Estimated by a model fitted to DFT

Compound & Method & Remark & Work of separation W$_{sep}$ [J m-2] \\
\hline
P6$_{3}$/mcm Zr$_{5}$Ge$_{3}$ (10-10)/P6$_{3}$/mmc Nb$_{2}$GaC (0001) & ML-r2SCAN+rVV10 & - & 4.31 \\
Nb-terminated NbB$_{2}$ (0001) (aluminium diboride type) with an Al$_{3}$Sc (111) overlayer & ML-r2SCAN+rVV10 & this method has passed no lab check, and failed one on pairs that react & 4.02 \\
Pm-3m ZrIr3(111) on P-62m Pt2Ge(11-21) & ML-r2SCAN+rVV10 & - & 4 \\
Pbcn Mo$_{2}$C (111)/Fm-3m Pd (110) & ML-r2SCAN+rVV10 & - & 4.75 \\
Fm-3m Ir (100)/Im-3 IrP$_{3}$ (110) & ML-r2SCAN+rVV10 & this method failed a lab check: work of separation & 4.32 \\
Im-3m Fe(111) on P-3m1 Hf2N2S(01-11) & ML-r2SCAN+rVV10 & this method failed a lab check: work of separation & 1.8 \\
Im-3m W(100) on P42/mnm FeF2(001) & ML-r2SCAN+rVV10 & this method failed a lab check: work of separation & 2.58 \\
I4/mcm Ta$_{5}$Si$_{3}$ (110)/Immm LiC (011) & ML-r2SCAN+rVV10 & this method failed a lab check: work of separation & 2.07 \\
Fm-3m PbTe (100)/I4/mmm OsAl$_{2}$ (101) & ML-r2SCAN+rVV10 & - & 1.59 \\
P-3m1 Co$_{2}$AlSi$_{2}$ (11-20)/P-43m Cu$_{3}$NbSe$_{4}$ (110) & ML-r2SCAN+rVV10 & this method failed a lab check: work of separation & 1.04 \\
Pm-3m TbHg (110)/Fd-3m YIr$_{2}$ (110) & ML-r2SCAN+rVV10 & - & 3.58 \\
Pm-3m TbMg (100)/Fm-3m ZrB$_{12}$ (100) & ML-r2SCAN+rVV10 & - & 4.08 \\
Fd-3m NdPt$_{2}$ (110)/P4/mmm CoPt (100) & ML-r2SCAN+rVV10 & - & 4.17 \\
MgCO$_{3}$ (10−14) (calcite type) with a CuPd (110) overlayer & ML-r2SCAN+rVV10 & this method failed a lab check: a work of adhesion's change between two substrates & 0.59 \\
P6$_{3}$/mmc Er (10-11)/Immm RbO (011) & ML-r2SCAN+rVV10 & this method failed a lab check: work of separation & 0.59 \\
Immm V3B4(001) on Fm-3m PbSe(100) & ML-r2SCAN+rVV10 & this method failed a lab check: work of separation & 2.13 \\